Surrogate-model predictions

monoclinic HfO2, 1NN complex of interstitial H with the Li_i defect; surrogate HSE06; energy lowering upon pairing, H_i(+1) + Li_i(+1) → H_i–Li_i(+2) -0.09 eV
wurtzite gallium nitride, pair made of the vanadium interstitial and an oxygen-for-nitrogen substitution; estimated HSE06; binding energy Eb for (O_N–vanadium_i) (q = +3) from O_N (q = +1) + vanadium_i (q = +2) (isolated defects minus complex) -1.14 eV
4H-SiC, Se atom occupying a C site next to the Si vacancy; ML-HSE06; binding energy, neutral complex from neutral partners 6.27 eV
monoclinic ZrO2 (space group P21/c), nearest-neighbour configuration of substitutional Li on the Zr site and the As_O substitutional defect; surrogate HSE06; energy lowering upon pairing, As_O(+3) + Li_Zr(-3) → As_O–Li_Zr(0) 3.9 eV
diamond cubic Si (space group Fd-3m), complex of an extra Ni atom between lattice sites and Ti at a site normally held by Si at nearest-neighbour separation; ML-estimated HSE06; binding energy (positive if they attract) (Fermi level at the valence band's top) 0.33 eV
θ-Al2O3, Ti_Al-Zn_Al complex; estimated HSE06 (remark: shallow levels aren't counted); transition level above valence band (0/-1) 4.25 eV
wurtzite AlN (space group P63mc), one O atom in an interstitial position next to the Na-on-Al substitution; estimated HSE06; complex binding energy, Na_Al(-1) + O_i(0) → Na_Al–O_i(-1) 1.2 eV